ML estimates for real and hypothetical materials (not calculations):

ML-r2SCAN run on SiScMgON glass (16 at.% Si, 13.6 at.% Sc, 11.5 at.% Mg, 48.9 at.% O and 10 at.% N) (remark: a learned potential made the glass) finished: formation energy = -2.8 eV/atom
ML-r2SCAN+D3 run on amorphous Ge46Ga21S33 (remark: a learned potential made the glass) finished: formation energy = -0.3 eV/atom
ML-r2SCAN run on SiAlScON glass (25 at.% Si, 6.5 at.% Al, 4.7 at.% Sc, 57.4 at.% O and 6.4 at.% N) (remark: a learned potential made the glass) finished: formation energy = -2.8 eV/atom
ML-r2SCAN run on SiYTiON glass (19.6 at.% Si, 15.4 at.% Y, 2.6 at.% Ti, 51.7 at.% O and 10.6 at.% N) (remark: a learned potential made the glass) finished: formation energy = -3.0 eV/atom
ML-r2SCAN run on aluminum strontium silicon oxide glass (Sr/(Al+Sr+Si) = 0.14, Si/(Al+Sr+Si) = 0.09) (remark: a learned potential made the glass) finished: formation energy = -3.2 eV/atom
ML-r2SCAN+D3 run on Ge–Si–As–Te–S glass (13 at.% Ge, 7 at.% Si, 17 at.% As, 13 at.% Te and 50 at.% S) (remark: a learned potential made the glass) finished: formation energy = -0.2 eV/atom
ML-r2SCAN run on TiSiON glass (23.6 at.% Ti, 11.6 at.% Si, 53.8 at.% O and 11 at.% N) (remark: a learned potential made the glass) finished: formation energy = -2.6 eV/atom
ML-r2SCAN run on silicon tantalum magnesium oxide glass (Ta/(Si+Ta+Mg) = 0.09, Mg/(Si+Ta+Mg) = 0.05) (remark: a learned potential made the glass) finished: formation energy = -2.9 eV/atom
ML-r2SCAN run on AlSiON glass (22.4 at.% Al, 16.9 at.% Si, 47.4 at.% O and 13.4 at.% N) (remark: a learned potential made the glass) finished: formation energy = -2.6 eV/atom
ML-r2SCAN+D3 run on Ge–As–Te glass (13 at.% Ge, 16 at.% As and 71 at.% Te) (remark: a learned potential made the glass) finished: formation energy = 0.1 eV/atom
ML-r2SCAN+D3 run on Ga–Ge–As–Se–S glass (14 at.% Ga, 11 at.% Ge, 33 at.% As, 29 at.% Se and 13 at.% S) (remark: a learned potential made the glass) finished: formation energy = -0.2 eV/atom
ML-r2SCAN run on magnesium silicon yttrium oxide glass (Si/(Mg+Si+Y) = 0.31, Y/(Mg+Si+Y) = 0.13) (remark: a learned potential made the glass) finished: formation energy = -3.1 eV/atom
ML-r2SCAN run on amorphous Al44Si43Y13 oxynitride with 40% N (remark: a learned potential made the glass) finished: formation energy = -2.3 eV/atom
ML-r2SCAN run on SiLaON glass (27.8 at.% Si, 7.8 at.% La, 58.6 at.% O and 5.8 at.% N) (remark: a learned potential made the glass) finished: formation energy = -2.9 eV/atom
ML-r2SCAN+D3 run on Ge–Sb–Te glass (14 at.% Ge, 12 at.% Sb and 74 at.% Te) (remark: a learned potential made the glass) finished: formation energy = 0.1 eV/atom
ML-r2SCAN run on SiYAlON glass (24.8 at.% Si, 8.3 at.% Y, 4.5 at.% Al, 50 at.% O and 12.5 at.% N) (remark: a learned potential made the glass) finished: formation energy = -2.7 eV/atom